Machine-learning estimates, not calculations

Task: estimate the ML-estimated HSE06 result for zinc in place of one carbon atom beside substitutional chlorine on the carbon sublattice in 4H-SiC (remark: shallow levels aren't counted).
Answer: +3/+2 thermodynamic level (from VBM) 0.18 eV

Task: estimate the estimated HSE06 result for the Be_Hf-Ni_i pair in monoclinic HfO2 (remark: shallow levels aren't counted).
Answer: location of ε(+1/0) above the valence band edge 1.62 eV

Q: What does surrogate HSE06 give for the 1NN complex of the Ca-on-Ga substitution with the C_Ga substitutional defect in wurtzite GaN (P63mc)?
A: The binding energy for all-neutral constituents is 3.88 eV.